{"compound": "GaO5SrTa", "space_group": "C2/c", "system": "Cl atom occupying an O lattice site, in the growth that favours it most", "method": "ML-r2SCAN with HSE06 band edges", "remark": "further charges may be stable", "defect formation energy E^f for a mid-gap Fermi level [eV]": 0.84}
{"compound": "Cu2TiF8", "space_group": "C2/m", "system": "Cu on Ti's site, in the growth that favours it most", "method": "ML-r2SCAN with HSE06 band edges", "remark": "further charges may be stable", "defect formation energy E^f for a mid-gap Fermi level [eV]": 0.77}
{"compound": "Ag2Ga2S3Se", "space_group": "C2", "system": "O atom occupying a S lattice site, in the growth that favours it most", "method": "ML-r2SCAN with HSE06 band edges", "remark": "further charges may be stable", "defect formation energy E^f for a mid-gap Fermi level [eV]": 0.70}
{"compound": "CdHg3S4", "space_group": "Pmn2_1", "system": "Li atom occupying a Cd lattice site, in the growth that favours it most", "method": "ML-r2SCAN+rVV10 with HSE06 band edges", "remark": "further charges may be stable", "defect formation energy E^f for a mid-gap Fermi level [eV]": 0.42}